Estimates, from a fitted model

Columns: ML-estimated formation enthalpy per atom [eV/atom]; ML-estimated shear modulus μ [GPa]
Y2.9Ti0.1Fe5Se12 -1.01 21
Sb$_{2.5}$As$_{1.5}$ -0.05 26
Cu5Sn3 -0.05 40
La11Ni6Fe4 -0.18 14
SnCr$_{2}$ 0.04 53
Cs$_{8}$Nb$_{6}$O$_{19}$ -2.65 15
Tl3PdI2Br3 -0.66 7.1
cubic ZrSn$_{4}$ (P2$_{1}$3) -0.37 41
RbGa$_{2}$FeI$_{6}$Cl$_{4}$ -1.02 6.2
TaAl2 -0.27 90
Ca3HfGe2Se9 -1.31 20
TbNdAs$_{2}$ -1.64 51
NaCaH$_{3}$ -0.49 27
LuO$_{3}$Ga -3.11 80
Zn$_{3}$O$_{4}$ -1.50 46
Ca$_{3}$MnZnN$_{2}$O$_{2}$ -1.79 62
MoAu2 0.08 66
tetragonal As$_{3}$P$_{2}$ (P4$_{2}$/mnm) -0.03 24
H$_{5}$BrO$_{2}$ -0.92 8
K$_{2}$LiCeCl$_{6}$ -2.44 11
CeTa$_{3}$S$_{9}$ -1.32 32
Ni2Nb -0.23 78
Cd$_{4}$Ir$_{5}$La$_{3}$ -0.43 33
Lu$_{6}$O -0.92 37
calcium dioxide (CaO$_{2}$) -2.26 56
K$_{2}$GeCl$_{6}$ -1.63 7.3
Sr$_{2}$SnF$_{6}$ -3.54 26
HoSeI -1.90 14
Cu2O5W -1.50 38
Cs$_{4}$Sn$_{3}$F$_{10}$ -2.70 9
calcium bichromate (CaCr$_{2}$O$_{7}$) -2.08 16
DyTm$_{2}$Fe$_{4}$Si$_{4}$Rh$_{6}$ -0.79 73